crystal & method & remark & electron barrier [eV] \\
\hline
Cmcm Hf3AlN(001) on I4/mcm SrS2(112) & ML-r²SCAN+rVV10 with HSE06 band edges & this method failed a lab check & 0.85 \\
film of WSi$_2$(001) (I4/mmm) on LaN(100) (Fm$\bar{3}$m) & ML-r²SCAN+rVV10 with HSE06 band edges & this method failed a lab check & -0.47 \\
film of TiGe$_2$(111) (Fddd) on KBeF$_3$(100) (Pm$\bar{3}$m) & ML-r²SCAN+rVV10 with HSE06 band edges & this method failed a lab check & 4.93 \\
film of CoSi(100) (P2$_1$3) on La$_2$SiO$_5$(100) (P2$_1$/c) & ML-r²SCAN+rVV10 with HSE06 band edges & this method failed a lab check & 2.52 \\
film of TaB(001) (Cmcm) on SrTe(100) (Fm$\bar{3}$m) & ML-r²SCAN+rVV10 with HSE06 band edges & this method failed a lab check & 0.43 \\
film of Nb$_3$Te$_4$(11$\bar{2}$0) (P6$_3$/m) on C(111) (Fd$\bar{3}$m) & ML-r²SCAN+rVV10 with HSE06 band edges & this method failed a lab check & 3.87 \\
Pnma TiSi(110) on F-43m GaSb(110) & ML-r²SCAN+rVV10 with HSE06 band edges & this method failed a lab check & 0.47 \\
film of YMg(110) (Pm$\bar{3}$m) on Na$_2$Te(111) (Fm$\bar{3}$m) & ML-r²SCAN+rVV10 with HSE06 band edges & this method failed a lab check & 0.26 \\